# Surrogate-model predictions for real and hypothetical materials

Q: What does ML-r²SCAN give for monoclinic Fe$_{12}$MnYSiGe$_2$ (C2/m, No. 12)?
A: The ħω_p is 2.9 eV.